Ta2MgBa3O9 (space group P-3m1, No. 164), Mg and Ta on each other's sites, charge: 0 / ML-DFT (r2SCAN) / E_f (close antisite pair): 1.7 eV
TaV33Si4Sn15Mo (space group R-3m, No. 166) / ML-DFT (r2SCAN) / ħω_p: 1.5 eV
ZnHgMg2Se4 (space group I-42m, No. 121), zinc vacancy defect / ML-r2SCAN with HSE06 band edges (remark: further charges may be stable) / (-/0) CTL above the VBM: 1.0 eV
MgYbK2As2 (space group P-4m2, No. 115), (110)-oriented surface / ML-r2SCAN+rVV10 / specific surface energy: 0.5 J m⁻²
Zn4AsP7O16 (space group P2_1/c, No. 14) / ML-r2SCAN and r2SCAN+rVV10 / ε∞: 3.2
Fm-3m KH(110)/P4mm BaTiO3(110) interface / ML-r2SCAN+rVV10 with HSE06 band edges / valence band lineup (film measured from the substrate): 1.0 eV
Ag2IrY3 (space group Cmmm, No. 65) / ML-DFT (r2SCAN) / ħω_p: 4.3 eV
ZrHf2O6 (space group Pca2_1, No. 29) / ML-DFT (r2SCAN) / bulk modulus B0: 205 GPa
InSbS3 (space group Pnma, No. 62), nitrogen substituting for sulfur, in the growth environment that most promotes this defect / ML-r2SCAN+rVV10 with HSE06 band edges (remark: further charges may be stable) / defect formation enthalpy with the Fermi energy at midgap: 2.4 eV
Al2Ag2SeS3 (space group C2, No. 5), silicon substituting for aluminum / ML-r2SCAN with HSE06 band edges (remark: further charges may be stable) / (0/+) CTL above the VBM: 2.7 eV
Pm-3m SrMnO3(100)/P6_3/mmc Co(10-10) / ML-r2SCAN+rVV10 (remark: this method failed a lab check) / work per unit area to separate the interface into two free surfaces: 3.2 J m⁻²
MgV2O6 (space group Pbcn), Cl on O's site / ML-r2SCAN with HSE06 band edges (remark: further charges may be stable) / (0/+) CTL above the VBM: 2.5 eV
Al0.8125Ga0.1875As/GaAs0.5625Sb0.4375 heterojunction, (001) orientation, at the in-plane lattice constant of GaAs / ML-HSE06 with spin–orbit coupling (remark: this method failed a lab check) / conduction band lineup (second layer measured from the first layer): 0.0 eV
Ga2Zn3CdAg2S8 (space group P1, No. 1), thulium substituting for zinc / ML-r2SCAN with HSE06 band edges (remark: further charges may be stable; 4f levels left out) / (0/+) CTL above the VBM: 2.6 eV
As14Cs12ClF3O2 (space group P2_1, No. 4) / ML-r2SCAN+rVV10 / effective mass of a hole (m*h): 8 m0
Mo, dilute Ga solute / ML-DFT (r2SCAN) / enthalpy of solution from the pure element: -0.2 eV
Fm-3m KI(100) on Fd-3m C(111) / ML-r2SCAN+rVV10 with HSE06 band edges / valence band lineup (film measured from the substrate): -0.2 eV
non-crystalline Mg–Si–O–N (23.2 at.% Mg, 21.4 at.% Si, 33.7 at.% O and 21.6 at.% N) / ML-hybrid DFT (HSE06) (remark: a learned potential made the glass) / estimated energy gap including band tails: 4.0 eV
ordered Si0.5Ge0.5Se2 (space group R-3m, No. 166) / ML-r2SCAN+rVV10 (remark: without LO-TO splitting) / top zone-centre optical mode: 391 cm^-1
In3AsTe3 (space group Pmm2, No. 25) / ML-DFT (r2SCAN) / shear modulus: 16 GPa
Sb (space group R-3m, No. 166), dilute In solute / ML-r2SCAN+rVV10 / enthalpy of solution from the pure element: 0.1 eV
Tl(0001) on top of MoO2(−101) / ML-r2SCAN+rVV10 (remark: this method failed a lab check) / reversible work per unit area to separate the interface into two free surfaces: 0.6 J m⁻²
non-crystalline Si–Al–Hf–O–N (18.3 at.% Si, 10.3 at.% Al, 9.5 at.% Hf, 44 at.% O and 18 at.% N) / ML-r2SCAN with HSE06's shift (remark: a learned potential made the glass; this method failed a lab check) / estimated Tauc band gap: 4.5 eV
Ba6ZnF12 (space group R-3) / ML-DFT (r2SCAN) (remark: without LO-TO splitting) / top zone-centre optical mode: 346 cm^-1
Hg3BeRb4Se4S2 (space group C2/m, No. 12) / ML-r2SCAN+rVV10 / effective mass of a hole (m*h): 1.7 m0
monolayer SnS on Fe(110) / ML-r2SCAN+rVV10 with HSE06 band edges (remark: this method failed a lab check) / n-type Schottky barrier height: 0.9 eV
Nb, dilute Sc solute / ML-DFT (r2SCAN) / enthalpy of solution from the pure element: 0.6 eV
β-In0.25Ga1.75O3/β-Al1.5Ga0.5O3 on β-Al1.5In0.5O3(010) / an ML model of a dielectric-dependent hybrid with spin–orbit coupling (remark: this method failed a lab check) / valence band lineup (first layer measured from the second layer): 0.1 eV
Sm(SO4)(OH) (space group P21/c) / ML-DFT (r2SCAN) / bulk modulus B0: 83 GPa
GeSe3 (space group Pmm2, No. 25), (010)-oriented surface / ML-r2SCAN+rVV10 / specific surface energy: 0.2 J m⁻²
NbMnCl6 (space group R-3, No. 148) / ML-r2SCAN+U (remark: without LO-TO splitting) / top zone-centre optical mode: 340 cm^-1
full-Heusler VRu2Ge, (110)-oriented surface / ML-RPBE / RPBE-calculated hydrogen adsorption energy ΔE_H*: -0.5 eV